Values estimated by a neural network (not calculations):

CaBiO(VO$_4$) (P$\bar{1}$) | ML-r²SCAN | average phonon frequency 346 1/cm
MgCuP (P4/nmm) | ML-r²SCAN | average phonon frequency 200 1/cm
ordered Sr$_{1.75}$Ca$_{0.25}$BeSi$_2$O$_7$ (P1) | ML-r²SCAN | average phonon frequency 469 1/cm
Ag$_2$CoBr$_3$ (Pnma) | ML-r²SCAN+rVV10 | average phonon frequency 102 1/cm
NiPaZn2O5 (P1) | ML-r²SCAN+U | average phonon frequency 295 1/cm
Tl$_2$Sr$_2$(PtO$_3$)$_3$ (I2$_1$3) | ML-r²SCAN | average phonon frequency 307 1/cm
CsSeO$_3$F (P2$_1$/c) | ML-r²SCAN | average phonon frequency 319 1/cm
AgHgTeS$_4$ (I$\bar{4}$) | ML-r²SCAN | average phonon frequency 153 1/cm